Predictions of a model fitted to DFT for real and hypothetical materials.

Q: What does ML-r2SCAN shifted to the HSE06 gap give for AgYSiO4 in P21/c, No. 14?
A: The refractive index at 589 nm (along c) is 1.89.

Task: estimate the ML-r2SCAN+rVV10 result for TiGeSeTe3 in Cmc21, No. 36 (300 K).
Answer: median speed (heat carriers) 1.70 km/s

Q: What does ML-r2SCAN give for V2CoNi3Ge2 in Immm, No. 71?
A: The states at the Fermi level is 0.591 per eV per atom.

Task: estimate the ML-r2SCAN result for ScZrC in Pmmn, No. 59.
Answer: cohesive energy 6.45 eV/atom

Task: estimate the ML-r2SCAN result for N18H11Cl in P42/nmc, No. 137.
Answer: r2SCAN gap without the coupling 5.13 eV

Task: estimate the ML-r2SCAN+rVV10 with HSE06 band edges result for Ag2O3(010) grown on Ca3SnO(100).
Answer: conduction offset (film less substrate) -0.47 eV

Task: estimate the ML-PBEsol result for YLiO2 in P63/mmc, No. 194.
Answer: strongest infrared line 300 cm-1

Q: What does ML-r2SCAN+rVV10 give for beta-zirconium chloronitride (300 K)?
A: The median lifetime (heat carriers) is 12.4 ps.

Task: estimate the ML-r2SCAN+rVV10 result for AcIrSe3 in Pnma, No. 62 (300 K).
Answer: four phonon percent of heat carrying phonons scattering 5.09

Task: estimate the ML-r2SCAN result for the (101) surface of FeRh4Ru4 in P42/nmc.
Answer: tensile surface stress averaged over directions 2.25 N/m

Q: What does ML-r2SCAN give for Ba2Rh4AlGe3 in P-4m2?
A: The reflectance (550 nm) is 50.1 %.

Q: What does ML-r2SCAN+rVV10 shifted to the HSE06 gap give for niobium(V) fluoride in C2/m, No. 12?
A: The onset of direct absorption at 1 per μm is 7.19 eV.

Q: What does ML-r2SCAN with HSE06 band edges give for an Y2In/Si(111) Schottky contact (remark: this method failed a lab check)?
A: The hole barrier is 0.86 eV.

Task: estimate the ML-r2SCAN+rVV10 result for the Ta3N5(011) (pseudobrookite structure)/Fe(110) interface (remark: this method failed a lab check).
Answer: work of adhesion (at most twice the metal's surface energy) 2.37 J/m²

Task: estimate the ML-r2SCAN result for Tl2Si2O5 in R32.
Answer: strongest infrared line 909 cm-1

Task: estimate the ML-r2SCAN+rVV10 result for In6Te3Mo3Se8 in Cm, No. 8.
Answer: vibrational free energy (298 K) -43 meV/atom